These calculated values have been blurred a little, so none is exact.

Q: What is the approximate r²SCAN energy of the highest saddle point for an impurity jump for vacancy-assisted diffusion of substitutional B on Si sites in diamond-cubic Si (Fd$\bar{3}$m, q=-1, unpaired electrons: 2)? A: 2.77 eV.
Modelling In migration by the vacancy mechanism in GaP (F-43m, zinc-blende, on Ga's site, paired with a vacancy of Ga, charge -3) (remark: The r2SCAN search in 216 sites also met a path whose top is at only about 2.1 eV) with approximate HSE, one finds that the energy of the highest saddle point for an impurity jump is 1.6 eV.
For the energy of the highest saddle point for an impurity jump of vacancy-assisted diffusion of substitutional P on N sites in β-Si$_3$N$_4$ (P6$_3$/m, q=+1) (remark: At the highest saddle the closed shell isn't the lowest electronic state), approximate HSE yields about 3.66 eV.
Approximate r²SCAN | vacancy-assisted diffusion of substitutional N on O sites in bixbyite Y$_2$O$_3$ (Ia$\bar{3}$, q=-1) (remark: At the highest saddle the closed shell isn't the lowest electronic state) | energy of the highest saddle point for an impurity jump | 2.63 eV
For reference, the approximate r²SCAN energy of the highest saddle point for an impurity jump for Zr migration by the vacancy mechanism in InP (F-43m, zinc-blende, on In's site, paired with a vacancy of In, charge -2) is about 0.78 eV.
